Surrogate-model predictions

Formula & Theory & Remark & Work of separation [J/m^2] \\
\hline
Pd$_{4}$Se (001) (P-42$_{1}$c)/Ta$_{2}$AlC (0001) (P6$_{3}$/mmc) & surrogate r2SCAN+rVV10 & - & 5.16 \\
NbSb$_{2}$ (10-1) (C2/m)/SrSb$_{2}$O$_{6}$ (11-20) (P-31m) & surrogate r2SCAN+rVV10 & this method failed a lab check: work of separation & 0.75 \\